Rough figures, taken from calculations and perturbed at random.

Property: n-type SBH; system: a RhO₂/GaN(0001) Schottky contact (remark: this method failed its lab check); approximate r2SCAN with HSE06 band edges value: about 0.98 eV.
Here the n-type SBH for P4/nmm ZrSiSe(001) on Fd-3m ZnGa2O4(100) (remark: this method failed a lab check: a barrier's change between two metals on one substrate) is given by approximate r2SCAN+rVV10 with HSE06 band edges as about 0.18 eV.
Q: What is the approximate r2SCAN with HSE06 band edges n-type SBH for LaNi3 on 4H-SiC(000-1) (remark: this method failed its lab check)? A: 1.68 eV.
Applied to the zircon-type YVO₄(110)–Cu(001) interface, approximate r2SCAN+rVV10 with HSE06 band edges gives the n-type SBH as about -0.1 eV.
We consider a NbSi₂/AlGaAs₂(001) Schottky contact (remark: this method failed a lab check: a barrier's change between two contacts on one III–V crystal; this method failed a lab check: a barrier's change between two nitrides or other such compounds on Si or Ge), for which the approximate r2SCAN with HSE06 band edges n-type SBH is 0.72 eV.
In this work, the n-type SBH for a ReSi/InAs(110) Schottky contact (remark: this method failed its lab check) at the approximate r2SCAN with HSE06 band edges level is about -0.52 eV.
The short answer is that the approximate r2SCAN+rVV10 with HSE06 band edges n-type SBH for the P6₃/mmc Ti₂AlC(0001)/P4₂/nmc Zn₃P₂(101) contact (remark: this method failed a lab check: a barrier's change between two metals on one substrate) is 0.4 eV.
Our approximate r2SCAN with HSE06 band edges estimate of the n-type SBH for a HfOs/ZnO(0001) Schottky contact (remark: this method failed its lab check) is -0.4 eV.
Method: approximate r2SCAN with HSE06 band edges; property: n-type SBH; structure: a PtSn₂/InAlAs₂(001) Schottky contact (remark: this method failed its lab check); value: about 0.35 eV.
The n-type SBH that approximate r2SCAN+rVV10 with HSE06 band edges assigns to Fm-3m Fe3Si(110) on F-43m AlAs(110) (remark: this method failed a lab check: a barrier's change between two metals on one substrate) is about 0.49 eV.
The n-type SBH that approximate r2SCAN+rVV10 with HSE06 band edges assigns to the P2₁3 CoSi(100)/Ia3̄ Lu₂O₃(100) contact (remark: this method failed a lab check: a barrier's change between two metals on one substrate) is 1.78 eV.
Method: approximate r2SCAN+rVV10 with HSE06 band edges; property: n-type SBH; structure: the I4/mcm Mo₅Si₃(110)/I23 Bi₁₂GeO₂₀(100) contact (remark: this method failed a lab check: a barrier's change between two metals on one substrate); value: about 0.82 eV.
Property: n-type SBH; system: the P6₃/mmc Tm(101̄1)/I4/mmm Ca₄Bi₂O(001) contact (remark: this method failed a lab check: a barrier's change between two metals on one substrate; 4f levels left out); approximate r2SCAN+rVV10 with HSE06 band edges value: 0.01 eV.
